Estimates, from a fitted model

Columns: ML-estimated band gap energy [electron-volts]; ML-estimated hardness [gigapascals]; ML-estimated relative permittivity; ML-estimated Young's modulus [gigapascals]
Na4PbSe3 = 1.86 0.85 17.6 37.9
Sb5I0.25Cl0.75O7 = 2.95 2.28 17.3 48.1
FeGa2.6Al0.4 = 0.38 6.3 37.6 175
SbTeCl = 1.37 0.83 49.1 30.8
CuZr1.5Ni0.5S4 = 0.82 3.49 19.9 85
YbGdSe3 = 1.32 2.32 19.3 75
Ge1.9Sn0.1Sb2Te5 = 0.49 0.74 122 48.7
Rb2Lu0.98V0.02AgCl6 = 4.12 0.89 7.6 28.3
KInS2O8 = 5.33 2.53 7.0 48.0
Ta0.03Mo0.97W2S6 = 2.01 6.3 11.6 98
Nb1.9Bi2Ru0.1PbO9 = 2.74 3.72 99 116
TiGa0.3S2.7 = 0.68 2.60 31.2 76
KAl0.11S1.89O6 = 7.08 1.78 5.8 28.9
CsSmSiTe3.9S0.1 = 1.51 1.69 11.4 24.5
Rb3K(WO4)2 = 5.53 1.56 6.6 29.0
Sr0.9Ba0.1Cu2GeSe4 = 1.87 2.50 12.2 57